Formula & Symmetry & Theory & ΔEf [eV atom⁻¹] \\
\hline
Hf2RbSiO4 & Fmm2 & ML-hybrid DFT (HSE06) & -2.58 \\
HfNi4Cu & F-43m & ML-DFT (r2SCAN) & -0.33 \\
SrCa2P3ClO10 & P-1 & ML-DFT (r2SCAN) & -2.97 \\
Y2Hf3Zn2Ga4Pd2 & R3m & ML-DFT (r2SCAN) & -0.66 \\
Ni7(PO4)6 & P-1 & ML-r2SCAN+U & -1.86 \\
Sr2CaLaSi4Ag2Ge2 & P-3m1 & ML-DFT (r2SCAN) & -0.58 \\
HfZrTi4Si2 & Cmcm & ML-DFT (r2SCAN) & -0.55 \\
Na6Cd3Sn3Te4S8 & P-1 & ML-HSE06+D3 & -0.79 \\